Machine-learning estimates, not calculations

P63mc InN(10-10) on Cmc21 Gd3GaO6(110)
functional: ML-estimated r2SCAN+rVV10
ideal work of separation (W_sep): 1.6 J/m²

R-3c Al2O3(01-12) on R-3c FeBO3(10-11)
functional: ML-estimated r2SCAN+rVV10
ideal work of separation (W_sep): 1.51 J/m²

P-3m1 Sb2Te(0001) on F-43m BN(100)
functional: ML-estimated r2SCAN+rVV10
remark: this method failed a lab check: work of separation
ideal work of separation (W_sep): 0.59 J/m²

LaMg(111) covered by Tc(0001)
functional: ML-estimated r2SCAN+rVV10
ideal work of separation (W_sep): 2.95 J/m²

Cmcm CsCuO(110) on Pnnm RuSb2(010)
functional: ML-estimated r2SCAN+rVV10
ideal work of separation (W_sep): 0.5 J/m²

BaMoO₃(100) covered by Zr₂InN(0001)
functional: ML-estimated r2SCAN+rVV10
ideal work of separation (W_sep): 3.62 J/m²

BP(110) covered by V₃Si(100)
functional: ML-estimated r2SCAN+rVV10
remark: this method failed a lab check: work of separation
ideal work of separation (W_sep): 3.23 J/m²

YOF(0001) covered by AuZn(111)
functional: ML-estimated r2SCAN+rVV10
remark: this method failed a lab check: work of separation
ideal work of separation (W_sep): 0.44 J/m²

ZrSiO₄(110) covered by Mg₂SiO₄(100)
functional: ML-estimated r2SCAN+rVV10
ideal work of separation (W_sep): 0.82 J/m²

Cu₂O(111) covered by Pt₂Te₃(0001)
functional: ML-estimated r2SCAN+rVV10
remark: this method failed a lab check: work of separation
ideal work of separation (W_sep): 0.81 J/m²

Y-terminated aluminium diboride-type YB₂(112̄1)/Tl(0001) interface
functional: ML-estimated r2SCAN+rVV10
remark: this method has passed no lab check, and failed one on pairs that react
separation work: 1.33 J/m²

K(110) on Al-ended Ti2AlN(0001) (211 MAX structure)
functional: ML-estimated r2SCAN+rVV10
remark: this method has passed no lab check, and failed one on pairs that react
separation work: 0.84 J/m²

Fm-3m Pt(100) on Pm-3m SmRh(100)
functional: ML-estimated r2SCAN+rVV10
ideal work of separation (W_sep): 4.61 J/m²

SrBi₂Ta₂O₉(100) covered by Co₃O₄(100)
functional: ML-estimated r2SCAN+rVV10
ideal work of separation (W_sep): 2.23 J/m²

LaTe(100) covered by Ta₂C(101̄0)
functional: ML-estimated r2SCAN+rVV10
ideal work of separation (W_sep): 2.13 J/m²

Mg(0001) covered by CaAg(010)
functional: ML-estimated r2SCAN+rVV10
ideal work of separation (W_sep): 1.08 J/m²